# Values estimated by a neural network for known or invented materials (not simulated directly)

With ML-r2SCAN, we obtain for the (100) surface of Ti4Sb2O5 [Pnna] a surface energy σ of 0.5 J/m2.
With ML-r2SCAN+rVV10, we obtain for the (021) surface of BaZnAs2 [Cmcm] a surface energy σ of 0.7 J/m2.
Calculations on the (100) face of Ti<sub>4</sub>BaN<sub>6</sub> [Cmcm] with ML-r2SCAN yield a surface energy σ of 1.2 J/m2.
Calculations on the (001) face of Ir<sub>2</sub>Y<sub>5</sub> [C2/c] with ML-r2SCAN yield a surface energy σ of 1.2 J/m2.
Calculations on the (100) face of Ga<sub>2</sub>In<sub>3</sub>Co<sub>2</sub>Hf<sub>4</sub> [P2/m] with ML-r2SCAN yield a surface energy σ of 1.3 J/m2.
Calculations on the (001) surface of NaPrZrO4 [P4/nmm] with ML-r2SCAN yield a surface energy σ of 0.7 J/m2.
With ML-r2SCAN, we obtain for the (10-12) face of In<sub>3</sub>Hf<sub>2</sub>C<sub>4</sub> [P6<sub>3</sub>/mmc] a surface energy σ of 1.1 J/m2.
With ML-r2SCAN+rVV10, we obtain for the (10-12) face of ScZr<sub>6</sub>C<sub>2</sub>N<sub>2</sub> [P-6m2] a surface energy σ of 2.2 J/m2.
Calculations on the (100) face of RuTiHf<sub>2</sub>O<sub>8</sub> [Cmmm] with ML-r2SCAN+rVV10 yield a surface energy σ of 1.3 J/m2.
With ML-r2SCAN, we obtain for the (100) surface of TiRh [Pm-3m] a surface energy σ of 2.2 J/m2.
Calculations on the (010) surface of GeBiPW3Au [Pmn21] with ML-r2SCAN+D4 yield a surface energy σ of 0.5 J/m2.
Calculations on the (10-16) face of Hf<sub>2</sub>Sc<sub>3</sub>B<sub>4</sub>N<sub>3</sub> [P6<sub>3</sub>mc] with ML-PBEsol yield a surface energy σ of 2.8 J/m2.
With ML-r2SCAN, we obtain for the (121) face of RbB<sub>5</sub>Rh<sub>2</sub>C<sub>7</sub>N<sub>2</sub> [Pccm] a surface energy σ of 1.6 J/m2.
With ML-r2SCAN+rVV10, we obtain for the (110) face of MgAg<sub>2</sub>SiSe<sub>4</sub> [I-4] a surface energy σ of 0.6 J/m2.
With ML-r2SCAN+rVV10, we obtain for the (310) face of Bi<sub>5</sub>Au<sub>3</sub>Na<sub>3</sub> [P-43m] a surface energy σ of 0.5 J/m2.
With ML-r2SCAN, we obtain for the (10-1) face of ZrO<sub>2</sub> [P2<sub>1</sub>/c] a surface energy σ of 1.4 J/m2.